Surrogate-model predictions

1. tetragonal ZrH2 (112)/sulvanite-type Cu3TaTe4 (110) junction: ML-predicted r²SCAN+rVV10 (remark: this method failed a lab check: work of separation) interfacial work of separation 1.17 J m⁻²
2. Cd (0001) in contact with Ta-terminated TaN (10−12) (tungsten carbide structure): ML-predicted r²SCAN+rVV10 (remark: this method has passed no lab check, and failed one on pairs that react) interfacial work of separation 2.72 J m⁻²
3. Pm-3m HoTl(111) on Pnma Sr2Ge(010): ML-predicted r²SCAN+rVV10 (remark: this method failed a lab check: work of separation) interfacial work of separation 1.48 J m⁻²
4. tetragonal TiAl (101)/tetragonal Ti3Ge (101) junction: ML-predicted r²SCAN+rVV10 interfacial work of separation 3.48 J m⁻²
5. cubic LaPd3 (100)/body-centered cubic Ta (110) junction: ML-predicted r²SCAN+rVV10 interfacial work of separation 4.66 J m⁻²
6. orthorhombic Ti6Ge5 (010)/L12 NbRh3 (100) junction: ML-predicted r²SCAN+rVV10 interfacial work of separation 4.22 J m⁻²
7. WC-type ZrTe (10-11)/cubic NaCl (100) junction: ML-predicted r²SCAN+rVV10 (remark: this method failed a lab check: work of separation) interfacial work of separation 0.4 J m⁻²
8. tetragonal TiGa3 (001)/γ-Ni (100) junction: ML-predicted r²SCAN+rVV10 interfacial work of separation 4.22 J m⁻²